Crystal; Symmetry; Method; Highest plasma frequency [eV]
IrSr; Cmcm; ML-r2SCAN; 4.76
CaCoGe₂N; I4̄m2; ML-r2SCAN; 2.69
B₂GdOs₂; Fddd; ML-r2SCAN; 3.26
AuGa₂Sc₃; P4/mmm; ML-r2SCAN; 3.71
La2YAg; P4mm; ML-r2SCAN; 3.53
Co₂PtSb₆; P3̄1m; ML-r2SCAN; 4.03
AlSe₅Y₅; C2/m; ML-r²SCAN+rVV10; 1.62
Mg₂MoZn₉; P4/mmm; ML-r2SCAN; 4.72
Ca₇Ge₁₄Mg₆Sc₈Si₅; P6/mmm; ML-r2SCAN; 2.61
ThCu2Ge2; Pm; ML-r2SCAN; 3.16
Mg₂PtRh₆; C2/m; ML-r2SCAN; 4.05
Ga₃MnTi₂; P6₃/mmc; ML-r2SCAN; 2.10